These calculated values have been blurred a little, so none is exact

IGZO in P2/m, No. 10, Sn_Ga-N_O associate, ordered alloy phase by approximate HSE06 => pair binding energy (positive means attraction) for (N_O-Sn_Ga)× formed from N_O′ + Sn_Ga• 1 eV
h-BN in P63/mmc, C on B's site next to O on N's site by approximate HSE06 => (+1/0) donor level above the valence band 1.64 eV
baddeleyite-type hafnium oxide, Y_Hf-S_O associate by approximate HSE06 (remark: the host may rearrange around S_O–Y_Hf(+5); S_O–Y_Hf(+5) may not be converged; a level of S_O–Y_Hf may be missing) => (+5/+3) transition level above the valence band 1.2 eV
wurtzite gallium nitride, Hᵢ-Sn_Ga associate by approximate HSE06 => pair binding energy (positive means attraction) for (Sn_Ga-Hᵢ)•• formed from Sn_Ga• + Hᵢ• -0.01 eV